Formula & Space group & Case & Method & Isotope-pure κ$_{ph}$ at T = 300 K, averaged over directions (BTE, r2SCAN) [W/m-K] \\
\hline
CdMgS$_2$ & #1 & temperature: 300 & ML-r2SCAN meta-GGA & 6.2 \\